A fitted model's guesses for possibly hypothetical materials (not simulated directly):

C12H10CdN2O8 (C2/c) by ML-r2SCAN => intensity of the strongest IR band 4208 km/mol
Ba₂GeAs₄S₁₀ (P4₂/mbc) by ML-r2SCAN+rVV10 and r2SCAN => intensity of the strongest IR band 1055 km/mol
InAl4As5 (Imm2) by ML-r2SCAN+rVV10 and r2SCAN => intensity of the strongest IR band 937 km/mol
SrPr2NiO5 (Immm) by ML-r2SCAN+U and HSE06 => intensity of the strongest IR band 1472 km/mol
Ba3NiAs2O9 (P63/mmc) by ML-r2SCAN+U and HSE06 => intensity of the strongest IR band 2501 km/mol
BeSe₂O₅ (Pbcn) by ML-r2SCAN+U and HSE06 => intensity of the strongest IR band 1207 km/mol
Mn₂Ge₃O₈ (C2/m) by ML-r2SCAN and HSE06 => intensity of the strongest IR band 1859 km/mol
manganese(IV) sulfate (P3̄) by ML-r2SCAN+U and HSE06 => intensity of the strongest IR band 5381 km/mol